Estimates, from a fitted model

# ML-estimated static dielectric constant; ML-estimated compression modulus [GPa]; ML-estimated hardness H [GPa]; ML-estimated formation enthalpy [eV/atom]; ML-estimated E_g [electron-volts]
Ca₃MgNb₂O₉, 26.6 144 9 -3.23 3.99
ZnBr₀.₀₂Cl₁.₉₈, 5.6 17.4 0.71 -1.44 6.27
Ca₂NdNbO₆, 28.5 137 7.2 -3.37 3.94
K₀.₉₅Na₀.₀₅F, 5.6 31.8 0.33 -2.95 10.36
BaCa0.05Fe0.95O2.5, 18.8 105 5.1 -2.42 2.20
Al₀.₈₆B₀.₁₄N, 9.6 213 18 -1.54 5.82
Sr₅Ta₃.₈Nb₀.₂O₁₅ (P3̄m1), 35.4 129 7.9 -3.31 4.27
Mg3Tl2S6, 15.1 40.3 1.6 -0.98 2.30